Approximate values from a learned model for materials that may not exist (not simulated directly):

rhombohedral ordered Bi2Te2.5S0.5 (R-3m, rhombohedral) | ML-r²SCAN+rVV10 | volumetric mass density: 7.51 g/cm³
tetragonal Hf2 In1 Te1 (P4/mmm, tetragonal) | ML-r²SCAN | solar absorptivity of the opaque material: 47.9 %
orthorhombic Cd2 Te3 Zn1 (Imm2, orthorhombic) | ML-r²SCAN | hole effective mass including the polaron correction: 0.42 m_0
YCu3Bi (Pmmn) | ML-r²SCAN | C_abs/V of a small sphere in water (700–1350 nm): 4.52 μm²/μm³